the InGeTe$_{3}$ bilayer was studied in ML-r2SCAN+rVV10 (remark: this method failed a lab check), where its work of separation equals 0.264 J/m².
Within ML-r2SCAN+rVV10, bilayer GaSiS (remark: this method failed a lab check) is found to have a work of separation of 0.248 J/m².